Properties predicted by machine learning for possibly hypothetical materials (not calculations)

## Ir3GeTe (P4/nmm)
ML-r2SCAN meta-GGA results
vibrational free energy (50 K): 25.7 meV/atom

## V₄Am₉Te₉Se₁₂F₂ (C2/c)
ML-r2SCAN meta-GGA results
vibrational free energy (50 K): 21.1 meV/atom

## CuFeSbO6 (P42nm)
ML-r2SCAN+U results
vibrational free energy (50 K): 70.9 meV/atom

## BiPbKBr₆ (P3̄1c)
ML-r2SCAN+rVV10 results
vibrational free energy (50 K): 13.1 meV/atom

## NiSiO₄ (P1)
ML-r2SCAN+U results
vibrational free energy (50 K): 90.4 meV/atom

## GdCaO2 (R-3m)
ML-r2SCAN meta-GGA results
vibrational free energy (50 K): 48.5 meV/atom

## In₂AlFeO₆ (R3)
ML-r2SCAN+U results
vibrational free energy (50 K): 69.1 meV/atom

## Hg₄ZnAgSe₈ (F4̄3m)
ML-r2SCAN meta-GGA results
vibrational free energy (50 K): 17.5 meV/atom

## Ba2MgTeSe2 (Pnma)
ML-r2SCAN+rVV10 results
vibrational free energy (50 K): 21.4 meV/atom

## LaAl₂O₅H (P3₁)
ML-r2SCAN meta-GGA results
vibrational free energy (50 K): 103.5 meV/atom

## LiMgMn2(HPO4)2(PO4) (C2/c)
ML-r2SCAN+U results
vibrational free energy (50 K): 108.5 meV/atom

## Sr4Cd3Si5 (P63/mmc)
ML-r2SCAN meta-GGA results
vibrational free energy (50 K): 28.1 meV/atom